Machine-learning estimates for materials that may not exist (not first-principles results).

Crystal & Space group & System & Method & Remark & Result \\
\hline
BaCrN4Th & P21/m, No. 11 & C_N center & ML-hybrid DFT (HSE06) & further charges may be stable & (−/0) thermodynamic transition level above the valence band edge 1.2 eV \\
RbK2BiBr6 & R3 & - & ML-hybrid DFT (HSE06) & - & estimated band gap 4.5 eV \\
Ag3AuS2 & I4132, No. 214 & V_Ag center & ML-hybrid DFT (HSE06) & further charges may be stable & (−/0) thermodynamic transition level above the valence band edge 0.0 eV \\
SrLaCrRuO6 & R3 & - & ML-hybrid DFT (HSE06) & - & electronic dielectric constant 6.4 \\
CoF7Sn & P2/c, No. 13 & - & ML-r2SCAN+U & - & hole mass 15 m0 \\
Ca8CoMn8O32Si7 & Cm, No. 8 & - & ML-hybrid DFT (HSE06) & - & electronic dielectric constant 3.2 \\
β-Ga0.75Al1.25O3/β-In0.25Al0.75GaO3 heterojunction on β-Al0.5Ga1.5O3(001) & - & - & an ML model of a dielectric-dependent hybrid + SOC & this method failed a lab check & valence-band offset (β-Al1.25Ga0.75O3 minus β-Al0.75In0.25GaO3) -0.2 eV \\
Ti2V2Ru & I4/mmm & (116) surface & an ML model of the study of adsorption in HSE06+D4 (starting from r2SCAN's structures) & - & E_ads of CO (HSE06+D4) -3.6 eV \\
Hf5(PO4)4 & P-1 & (11-1) surface & ML-r2SCAN+U+rVV10 & - & surface energy per unit area 0.8 J m-2 \\
a-PGaO4 on top of GaN & - & - & ML-r2SCAN with hybrid band edges & a learned potential made the glass; this method failed a lab check & conduction-band offset (PGaO4 minus GaN) 2.8 eV \\
InAlF4 & Cmcm & - & ML-DFT (r2SCAN) & - & E_form -3.1 eV/atom \\
a-Ga0.6La0.4O1.5 on top of 1L-MoS2 & - & - & ML-r2SCAN with hybrid band edges & a learned potential made the glass; this method failed a lab check & conduction-band offset (Ga0.6La0.4O1.5 minus MoS2) 2.3 eV \\
amorphous Sb39Ga35S26 & - & - & ML-r2SCAN+rVV10 & a learned potential made the glass & modulus of elasticity 48 GPa \\
CaCo2O4 & P2/m & (100) surface & ML-DFT (r2SCAN) & - & E_vac − E_VBM 2.0 eV \\
GaLiN4Sn2 & Pc, No. 7 & - & ML-DFT (r2SCAN) & - & isotopically pure average lattice thermal conductivity at 300 K (r2SCAN, BTE) 42 W m⁻¹ K⁻¹ \\
Ag3Hf2Rh & P4mm, No. 99 & - & ML-DFT (r2SCAN) & - & E_form -0.3 eV/atom \\